Estimated by a model fitted to DFT

formula	space group	system	method	result
InGaZnO4	P2/m	Zn on Ga's site next to interstitial Cr, an ordered alloy	ML-estimated HSE06	neutral complex dissociation energy 2.97 eV
monoclinic ZrO2	P21/c	C atom at an interstitial site beside a vacant Zr site	ML-HSE06	complex binding energy with E_F at the host's own trapped hole's level 1.33 eV
c-In2O3	-	Ca substituting for In and the V_O defect side by side	ML-HSE06	binding energy evaluated at the host's own trapped hole's level 0.28 eV
α-quartz SiO2	-	nearest-neighbor pair of a Te atom occupying an O site and Be replacing a Si atom	ML-HSE06	neutral binding energy 5.09 eV
silicon	-	nearest-neighbor pair of interstitial chlorine and zinc in place of one silicon atom	ML-HSE06	binding energy evaluated at the valence band's top 1.23 eV
3C-SiC	-	vacancy left by a missing C atom adjacent to one Sc atom in place of a host C atom	ML-HSE06	energy released by the reaction Sc_C(-1) + v_C(+1) → Sc_C–v_C(0) 2.52 eV
hexagonal La2O3	-	C_La-Y_La complex	ML-predicted HSE06	complex binding energy, C_La(+3) + Y_La(0) → C_La–Y_La(+3) 0.48 eV
cubic GaAs	-	nearest-neighbour pair of the Sn-on-Ga substitution and one Ca atom in place of a host Ga atom	ML-estimated HSE06	reaction energy gain for Ca_Ga(-1) + Sn_Ga(+1) → Ca_Ga–Sn_Ga(0) 0.26 eV
wurtzite ZnO	P63mc	S_O substitutional defect as a nearest neighbour of an interstitial Ni atom	ML-predicted HSE06	pair binding energy (S_O(0) + Ni_i(+2) → S_O–Ni_i(+2)) 0.18 eV
β-Ga2O3	-	nearest-neighbour configuration of the Mg_Ga substitutional defect and substitutional Si on the O site	ML-HSE06	binding energy (positive if they attract) (Mg_Ga(-1) + Si_O(+4) → Mg_Ga–Si_O(+3)) 1.7 eV
β-Si3N4	P63/m	Si on N's site next to interstitial Li	ML-HSE06	binding energy of the neutral pair 3.48 eV
germanium	-	Al_Ge-In_Ge pair	ML-HSE06	binding energy (positive if they attract) (Al_Ge(-1) + In_Ge(-1) + h⁺ → Al_Ge–In_Ge(-1)) -0.27 eV
rhombohedral LaAlO3	R-3c	one Be atom in place of a host Al atom with substitutional Mn on the La site as its nearest neighbour	ML-estimated HSE06	binding energy in the neutral charge state 0.9 eV
zinc-blende SiGe	F-43m	arsenic at a silicon site next to interstitial beryllium, an ordered alloy	ML-predicted HSE06	binding energy with pair and constituents neutral 0.16 eV
bulk hexagonal BN	-	Na_B substitution beside a nitrogen atom occupying a boron site	surrogate HSE06	binding energy (positive if they attract) (Fermi level at the conduction band's bottom) 0.98 eV
wurtzite BeO	-	Re substituting for Be next to interstitial H	ML-predicted HSE06	complex binding energy, Re_Be(+3) + H_i(+1) → Re_Be–H_i(+4) -2.27 eV
sinoite (Si2N2O)	-	F on O's site next to Zr on Si's site	surrogate HSE06	charge-neutral pair binding energy 0.94 eV
zinc-blende BAs	-	Nb_B substitution beside N at an As site	ML-predicted HSE06	binding energy (Fermi level at mid-gap) 1.26 eV
bixbyite Y2O3	-	Hf at a site normally held by Y next to Be substituting for Y	ML-HSE06	defect-pair binding energy for Be_Y(-1) + Hf_Y(-1) → Be_Y–Hf_Y(-2) 0.39 eV
cubic Sc2O3	Ia-3	In on Sc's site next to Zr on Sc's site	surrogate HSE06	equilibrium binding energy at the conduction band's bottom -0.1 eV
θ-Al2O3	-	complex of a Hf atom occupying an Al site and a Na_i interstitial	ML-HSE06	neutral-state association energy 1.86 eV
fluorite CaF2	-	Sn on Ca's site next to W on Ca's site	estimated HSE06	E_B (neutral) 0.91 eV
wurtzite GaN	-	substitutional Ti on the Ga sublattice paired with a Cl_i interstitial	surrogate HSE06	pair binding energy for a Fermi level at mid-gap 0.03 eV
m-HfO2	-	F on O's site next to interstitial Mn	estimated HSE06	binding energy with pair and constituents neutral 1.62 eV